Task: estimate the ML-r2SCAN result for Zn5GaAl2 (#71).
Answer: estimated E_g 0.0 eV